Estimated by a model fitted to DFT

R-3c LaCuO3(11-20) on Pm-3m HfIr3(110) was studied in ML-estimated r2SCAN+rVV10, where its interface separation energy equals 4.11 J/m^2.

Fm-3m Rb2PtCl6 (100) grown on R-3m Sr2NI (0001) was studied in ML-estimated r2SCAN+rVV10, where its interface separation energy equals 0.3 J/m^2.

Imma Zn2SnO4 (001) [spinel (100)] grown on Pbam Ca2SnO4 (010) was studied in ML-estimated r2SCAN+rVV10, where its interface separation energy equals 3 J/m^2.

Within ML-estimated r2SCAN+rVV10, Im-3m W (110) grown on P42/mnm CrO2 (101) is found to have an interface separation energy of 3.53 J/m^2.

Pd(111) on N-ended TaN(11−21) (ε-TaN structure) was studied in ML-estimated r2SCAN+rVV10 (remark: this method has passed no lab check, and failed one on pairs that react), where its work of interfacial separation per unit area equals 3.14 J/m^2.

C2/m Sr2Ru3O10(100) on Cmcm ScGe(010) was studied in ML-estimated r2SCAN+rVV10, where its interface separation energy equals 3.1 J/m^2.

I41md NbP (001) grown on P-4m2 AlInAs2 (100) [zincblende (110)] was studied in ML-estimated r2SCAN+rVV10 (remark: this method failed a lab check: work of separation), where its interface separation energy equals 2.72 J/m^2.

Within ML-estimated r2SCAN+rVV10, Pm-3m ScPt(111) on Pnma Sr2Ge(010) (remark: this method failed a lab check: work of separation) is found to have an interface separation energy of 2.14 J/m^2.

Pm-3m ThRh3 (110) grown on I-42d AgInS2 (101) was studied in ML-estimated r2SCAN+rVV10 (remark: this method failed a lab check: work of separation), where its interface separation energy equals 2.57 J/m^2.

P4/nmm BiOI (001) grown on F-43m ZnS (110) was studied in ML-estimated r2SCAN+rVV10, where its interface separation energy equals 0.18 J/m^2.

Pnma NiSi(001) on P63/mmc PtSb(10-11) was studied in ML-estimated r2SCAN+rVV10, where its interface separation energy equals 2.61 J/m^2.

Pm-3m ZrRu(111) on Pm-3m NdHg(110) was studied in ML-estimated r2SCAN+rVV10, where its interface separation energy equals 3.11 J/m^2.

Within ML-estimated r2SCAN+rVV10, Fd-3m LaRu2 (100) grown on Pm-3m CsAu (110) (remark: this method failed a lab check: work of separation) is found to have an interface separation energy of 1.26 J/m^2.

Within ML-estimated r2SCAN+rVV10, Pbcn Mo2C(010) on P6/mmm TiB2(0001) is found to have an interface separation energy of 5.42 J/m^2.

Fm-3m Yb (100) grown on Pm-3m ThRh3 (110) was studied in ML-estimated r2SCAN+rVV10, where its interface separation energy equals 3.24 J/m^2.

P4mm BaTiO3 (100) grown on R-3 La4Ti3O12 (10-14) was studied in ML-estimated r2SCAN+rVV10, where its interface separation energy equals 1.58 J/m^2.

I4/m Nb5Se4 (110) grown on P-31m CdAs2O6 (10-10) was studied in ML-estimated r2SCAN+rVV10 (remark: this method failed a lab check: work of separation), where its interface separation energy equals 1.88 J/m^2.

Pm-3m MgAg (100) grown on R-3m BaSiF6 (11-20) was studied in ML-estimated r2SCAN+rVV10 (remark: this method failed a lab check: work of separation), where its interface separation energy equals 0.56 J/m^2.

Within ML-estimated r2SCAN+rVV10, Cd(0001) on TiC(110) (rock salt structure) (remark: this method has passed no lab check, and failed one on pairs that react) is found to have a work of interfacial separation per unit area of 2.13 J/m^2.

Within ML-estimated r2SCAN+rVV10, P42/mnm MoO2(001) on R-3m NaTmS2(10-14) (remark: this method failed a lab check: work of separation) is found to have an interface separation energy of 1.13 J/m^2.

Within ML-estimated r2SCAN+rVV10, P4/mmm BaNb4O6(001) on P41212 Ti5Si4(001) is found to have an interface separation energy of 2.13 J/m^2.

Pnma Sr3SiO (100) grown on R-3 BaSnF6 (01-12) was studied in ML-estimated r2SCAN+rVV10, where its interface separation energy equals 1.67 J/m^2.

Within ML-estimated r2SCAN+rVV10, P63/mmc Hf (0001) grown on Pm-3m TbZn (111) is found to have an interface separation energy of 2.78 J/m^2.

Within ML-estimated r2SCAN+rVV10, an Os (0001) coating on Al-ended Ti2AlN (0001) (211 MAX structure) (remark: this method has passed no lab check, and failed one on pairs that react) is found to have a work of interfacial separation per unit area of 4.17 J/m^2.